Estimated by a model fitted to DFT

Q: What does estimated HSE06 give for substitutional Ti on the C site in the first coordination shell of an interstitial Cl atom in cubic diamond (C)?
A: The energy released by the reaction Ti_C(0) + Cl_i(0) → Ti_C–Cl_i(0) is 1.39 eV.

Q: What does surrogate HSE06 give for a complex of As in place of one C atom and B at a C site in zinc-blende SiC?
A: The binding energy of the neutral pair is 2.12 eV.

Task: estimate the ML-r2SCAN result for the interstitial Ga atom with charge -1 in Si (Fd-3m) (diamond-cubic).
Answer: migration barrier 0.91 eV

Task: estimate the ML-predicted HSE06 result for As on Hf's site next to a vacancy of Hf in HfZrO4 (Pc) (an ordered alloy) (remark: shallow levels aren't counted).
Answer: transition level below conduction band (0/-3) 3.87 eV

Task: estimate the ML-predicted HSE06 result for the nearest-neighbour configuration of Ni at an interstitial site and K substituting for Mg in rock-salt MgO (remark: shallow levels aren't counted).
Answer: transition level above valence band (0/-1) 4.53 eV

Q: What does estimated HSE06 give for the first-neighbour pair formed by interstitial C and the V_Ge defect in rutile GeO2 (remark: shallow levels aren't counted)?
A: The ε(+3/+2) above the valence band maximum is 0.48 eV.

Q: What does ML-estimated HSE06 give for the Hf_Ga-Sn_Ga pair in wurtzite GaN?
A: The binding energy (positive if they attract) (Fermi level at mid-gap) is -0.45 eV.

Task: estimate the ML-HSE06 result for a complex of a Ca_Si substitution and interstitial N in quartz (SiO2) (P3221).
Answer: pair binding energy (Ca_Si(-2) + N_i(-1) → Ca_Si–N_i(-3)) -1.29 eV

Task: estimate the ML-predicted HSE06 result for Sc on Hf's site next to Se on O's site in monoclinic HfO2.
Answer: binding energy at E_F = the host's own trapped hole's level 1.56 eV

Task: estimate the estimated r2SCAN result for W_i, q = +2 in ZrO2 (P42/nmc) (tetragonal).
Answer: hopping barrier for long-range diffusion 2.22 eV

Task: estimate the ML-r2SCAN result for F_O–V_O pair in charge state +3 in TiO2 (rutile).
Answer: diffusion barrier 1.03 eV

Task: estimate the estimated HSE06 result for Ge on Zn's site next to Nb on Zn's site in wurtzite ZnO.
Answer: fixed-charge binding energy for Ge_Zn(0) + Nb_Zn(+1) → Ge_Zn–Nb_Zn(+1) 0.29 eV

Q: What does estimated HSE06 give for O at a S site next to substitutional Sn on the Mo sublattice in 2H-MoS2 (P63/mmc)?
A: The binding energy (positive if they attract) (O_S(0) + Sn_Mo(0) → O_S–Sn_Mo(0)) is 0.25 eV.

Task: estimate the estimated HSE06 result for Li on Ga's site next to interstitial Cr in β-Ga2O3.
Answer: association energy for Li_Ga(-1) + Cr_i(+2) → Li_Ga–Cr_i(+1) 3.3 eV

Task: estimate the ML-estimated HSE06 result for the B_Al-F_i complex in alpha-Al2O3.
Answer: reaction energy gain for B_Al(0) + F_i(-1) → B_Al–F_i(-1) 0.59 eV

Task: estimate the ML-predicted HSE06 result for the nearest-neighbour pair of W at a site normally held by Al and I at a site normally held by N in wurtzite AlN.
Answer: binding energy (Fermi level at mid-gap) -0.28 eV

Task: estimate the surrogate r2SCAN result for the +1 state of Bi_i in cubic BN.
Answer: kinetic barrier to long-range diffusion 2.25 eV

Task: estimate the surrogate HSE06 result for the Li_La-V_O pair in hexagonal La2O3 (P-3m1).
Answer: binding energy associated with Li_La(-2) + v_O(+1) → Li_La–v_O(-1) 0.61 eV

Q: What does surrogate HSE06 give for a C_Si substitution beside As on the N site in β-Si3N4?
A: The complex binding energy, As_N(0) + C_Si(-2) → As_N–C_Si(-2) is 2.6 eV.

Task: estimate the estimated HSE06 result for Ru at a site normally held by Ge immediately neighbouring substitutional Mn on the Ge site in SiGe, ordered as zinc blende (the real alloy is random).
Answer: binding energy (attraction positive) for Mn_Ge(-1) + Ru_Ge(0) → Mn_Ge–Ru_Ge(-1) 0.47 eV

Task: estimate the ML-HSE06 result for a single O atom replacing Ge immediately neighbouring substitutional As on the Ge site in germanium.
Answer: pair binding energy at total charge +1 1.05 eV

Task: estimate the ML-estimated r2SCAN result for diffusing Ge interstitials carrying total charge 0 in bulk 2H-WSe2.
Answer: migration barrier 1.09 eV

Q: What does ML-predicted HSE06 give for the Be-on-Sn substitution immediately neighbouring a single K interstitial in rutile SnO2?
A: The fixed-charge binding energy (q = +2) is 0.55 eV.